| compound | symmetry | case | theory | VBM depth below vacuum [eV] |
|---|---|---|---|---|
| Sr4Zn2H22C17Se2N2 | P21/m, No. 11 | (10-1) facet, from the bulk band edges | ML-r2SCAN+rVV10 | 4.92 |
| AgFe(SF4)2 | C2/m, No. 12 | (110) facet, from the bulk band edges | ML-HSE | 8.08 |